Estimated by a model fitted to DFT

{"compound": "4H-SiC", "space_group": "P63mc, No. 186", "system": "chromium-oxygen pair (Cr_i–O_Si)", "method": "estimated hybrid DFT (HSE06)", "remark": "shallow levels aren't counted", "transition level ε(-1/-2) measured from the VBM [eV]": 2.99}
{"compound": "monoclinic HfO2", "space_group": "P21/c", "system": "Mg on Hf's site next to interstitial Ni", "method": "ML-hybrid DFT (HSE06)", "remark": "shallow levels aren't counted", "transition level ε(+2/+1) measured from the VBM [eV]": 0.21}
{"compound": "β-Si3N4", "space_group": "P63/m", "system": "Be on Si's site next to Se on N's site", "method": "ML-estimated hybrid DFT (HSE06)", "remark": "shallow levels aren't counted", "transition level ε(0/-1) measured from the VBM [eV]": 0.94}
{"compound": "beta-Ga2O3", "space_group": "C2/m, No. 12", "system": "iron-yttrium pair (Fe_i–Y_Ga)", "method": "ML-hybrid DFT (HSE06)", "remark": "shallow levels aren't counted", "transition level ε(+2/+1) measured from the VBM [eV]": 2.07}
{"compound": "wurtzite AlN", "space_group": "P63mc, No. 186", "system": "tantalum-germanium pair (Ta_Al–Ge_Al)", "method": "estimated hybrid DFT (HSE06)", "remark": "shallow levels aren't counted", "transition level ε(+2/+1) measured from the VBM [eV]": 3.54}
{"compound": "bixbyite In2O3", "space_group": "Ia-3", "system": "Mo on In's site next to Sr on In's site", "method": "ML-hybrid DFT (HSE06)", "remark": "shallow levels aren't counted", "transition level ε(+2/+1) measured from the VBM [eV]": 2.01}
{"compound": "C-type Y2O3", "system": "fluorine-tin pair (F_i–Sn_Y)", "method": "ML-hybrid DFT (HSE06)", "remark": "shallow levels aren't counted", "transition level ε(+2/+1) measured from the VBM [eV]": 0.34}
{"compound": "Si2N2O", "space_group": "Cmc21", "system": "C on N's site next to Hf on Si's site", "method": "surrogate hybrid DFT (HSE06)", "remark": "shallow levels aren't counted", "transition level ε(+1/0) measured from the VBM [eV]": 0.42}